Estimated by a model fitted to DFT

We ran ML-estimated r²SCAN+rVV10 on the Sn-terminated 211 MAX-structured Ti$_{2}$SnC (0001)/Cd (0001) interface (remark: this method has passed no lab check, and failed one on pairs that react) and found that its work of separation is 1.18 J/m². When P4/nmm ZrS(001) on Pm-3m CsAu(110) is calculated with ML-estimated r²SCAN+rVV10 (remark: this method failed a lab check: work of separation), the work of separation is 0.5 J/m². When Fdd2 Ba3P4(010) on P-3m1 CaI2(0001) is calculated with ML-estimated r²SCAN+rVV10, the work of separation is 0.25 J/m². When a film of rhombohedral RbHoO$_{2}$ (10-14) on orthorhombic Sr$_{2}$SnS$_{4}$ (010) is calculated with ML-estimated r²SCAN+rVV10, the work of separation is 0.76 J/m².